Surrogate-model predictions

Task: estimate the ML-estimated r2SCAN+rVV10 result for I4/mcm Pt₃Ge(101)/Pm-3m CuAu₃(100).
Answer: work of separation 3.02 J/m²

Task: estimate the ML-estimated r2SCAN+rVV10 result for Pb(001) on MoO2(−101) (tugarinovite structure) (remark: this method has passed no lab check, and failed one on pairs that react).
Answer: work of separation 0.58 J/m²

Q: What does ML-estimated r2SCAN+rVV10 give for Pnma dicobalt silicide (101)/P6₃/mmc Nb₂AlC(0001)?
A: The work of separation is 5.51 J/m².

Q: What does ML-estimated r2SCAN+rVV10 give for Fm-3m Ni(110) on Fm-3m Ag(100)?
A: The work of separation is 2.77 J/m².

Q: What does ML-estimated r2SCAN+rVV10 give for P4mm barium titanate (100)/P4/nmm lanthanum copper oxyselenide (102)?
A: The work of separation is 1.5 J/m².

Q: What does ML-estimated r2SCAN+rVV10 give for Cu₃Au(111) on top of α-cristobalite-type silica(001) (remark: this method failed a lab check: a work of adhesion's change between two substrates)?
A: The work of separation is 1.54 J/m².

Task: estimate the ML-estimated r2SCAN+rVV10 result for Pm-3m Ti₃AlC(110)/Fm-3m Co₂FeAl(110).
Answer: work of separation 4.55 J/m²

Task: estimate the ML-estimated r2SCAN+rVV10 result for P6₃/mmc cobalt(10-10)/R-3m barium hexafluorosilicate (11-20) (remark: this method failed a lab check: work of separation).
Answer: work of separation 0.38 J/m²

Task: estimate the ML-estimated r2SCAN+rVV10 result for Imma BaAg2(011) on I-42d AgGaSe2(101) (remark: this method failed a lab check: work of separation).
Answer: work of separation 1.11 J/m²

Q: What does ML-estimated r2SCAN+rVV10 give for cerium(111) on top of diamond-type carbon(001) (remark: this method failed its lab check)?
A: The work of separation is 3.73 J/m².

Task: estimate the ML-estimated r2SCAN+rVV10 result for I4/mmm VNi₃(001)/Fm-3m lead telluride (100) (remark: this method failed a lab check: work of separation).
Answer: work of separation 2.1 J/m²

Task: estimate the ML-estimated r2SCAN+rVV10 result for Pm-3m TbZn(110)/Pm-3m LaMg(110).
Answer: work of separation 1.86 J/m²

Task: estimate the ML-estimated r2SCAN+rVV10 result for Al(111) on Sc-ended ScB2(0001) (aluminium diboride structure) (remark: this method has passed no lab check, and failed one on pairs that react).
Answer: work of separation 2.75 J/m²

Q: What does ML-estimated r2SCAN+rVV10 give for Fm-3m actinium(111)/P-6m2 tungsten carbide (10-10)?
A: The work of separation is 3.53 J/m².

Task: estimate the ML-estimated r2SCAN+rVV10 result for P4₂/nmc Nb₄O₅(201)/Pm-3n V₃Sn(111).
Answer: work of separation 3.44 J/m²

Task: estimate the ML-estimated r2SCAN+rVV10 result for I4/m Nb5Se4(110) on Fm-3m LaSe(100).
Answer: work of separation 1.02 J/m²